Predictions of a model fitted to DFT for possibly hypothetical materials (not calculations)

## amorphous In54Al27Sn19 oxide
ML-r2SCAN+rVV10 results
remark: a learned potential made the glass
formation energy: -2.14 eV/atom

## amorphous Ge37Sb51Te12
ML-r2SCAN+rVV10 results
remark: a learned potential made the glass
formation energy: 0.14 eV/atom

## amorphous La49Lu34Al17 oxide
ML-r2SCAN+rVV10 results
remark: a learned potential made the glass
formation energy: -3.65 eV/atom

## amorphous Ga–Te–S (20 at.% Ga, 62 at.% Te and 18 at.% S)
ML-r2SCAN+rVV10 results
remark: a learned potential made the glass
formation energy: -0.19 eV/atom

## amorphous Si45K22Zn20B13 oxide
ML-r2SCAN+rVV10 results
remark: a learned potential made the glass
formation energy: -2.58 eV/atom

## amorphous As–Te–Se (20 at.% As, 22 at.% Te and 58 at.% Se)
ML-r2SCAN+rVV10 results
remark: a learned potential made the glass
formation energy: 0.04 eV/atom

## amorphous AlTiZrOx (Al:Ti:Zr = 61:23:16)
ML-r2SCAN+rVV10 results
remark: a learned potential made the glass
formation energy: -3.32 eV/atom

## amorphous Zr-La-Hf-O-N (cation ratio Zr:La:Hf = 74:14:12, N/(N+O) = 0.44)
ML-r2SCAN+rVV10 results
remark: a learned potential made the glass
formation energy: -2.77 eV/atom